Estimates, from a fitted model

# ML-estimated linear thermal expansion coefficient [ppm/K]; ML-estimated incompressibility [GPa]; ML-estimated Debye temperature [kelvin]; ML-estimated atomic volume [Å³]; ML-estimated melting point T_m [K]
HoFeSi₂O₇: 6.3 140 554 11.48 1698
KAlTe₂: 27.6 20 172 32.5 1122
Zr₂TaS: 7.5 150 307 18.84 2224
Cs₀.₂Li₀.₈CaO₀.₁F₂.₈ [#221]: 25.0 66 476 12.79 1212
Al₁.₃In₀.₇Fe₃Si₃S₁₂: 9.9 46 323 20.3 1250
CuIn0.5Al0.5Te2: 9.0 48 211 28.2 1136
Zn2CoN2: 12.6 130 388 11.33 1355
AlPH₁₂Sn₃: 25.3 11 211 14.68 343
Zn₁.₂Mg₀.₈PO₅H: 8.4 80 486 10.31 1220
Zr₃Si₂Sn: 9.3 130 432 19.06 2204
Ti₀.₉₁Sc₀.₀₉S: 12.0 120 522 15.76 1904
HgMoSe₃: 11.8 43 177 23.1 1154
Ti3GaCN: 8.4 200 655 12.12 2283
KSc(WO4)2: 10.0 51 290 15.44 1501
YTa₃O₉ [#11]: 6.8 160 465 12.21 2191
Li₂Nb₁₅Co₁₂Ge₂₁: 10.3 180 431 14.65 1706